orthorhombic DyNi4Cu (space group No. 65) by ML-DFT (r2SCAN) → shear elastic modulus 74 GPa
CoSO4 (space group Pnma) by ML-hybrid DFT (HSE06) → high-frequency dielectric constant ε∞ 2.91
Li3MoO4 (space group I-42m) by ML-DFT (r2SCAN) → E_form -2.19 eV atom⁻¹
amorphous B64Mg27Al9 oxide by ML-DFT (r2SCAN) (remark: a learned potential made the glass) → dielectric constant κ (static) 5.67
BiTi on amorphous Al2O3 by ML-DFT (r2SCAN) (remark: a learned potential made the glass) → work of separation with slabs frozen at the interface geometry 0.50 J m⁻²
a-Hf0.7In0.3O1.85 on top of In2AsP by ML-r2SCAN with hybrid band edges (remark: a learned potential made the glass; this method failed a lab check) → electron injection barrier 1.82 eV
rhombohedral Bi (bismuth) (space group No. 166), dilute Mn dopant by ML-r2SCAN+rVV10 → solution energy referenced to the solute's elemental chemical potential 1.04 eV
β-In0.25Ga1.75O3–β-Al1.25In0.5Ga0.25O3 heterointerface, coherently strained to (001)-oriented β-AlGaO3 by an ML model of a dielectric-dependent hybrid with spin–orbit coupling (remark: this method failed a lab check) → valence band discontinuity ΔEv (positive if higher in β-In0.25Ga1.75O3) 0.09 eV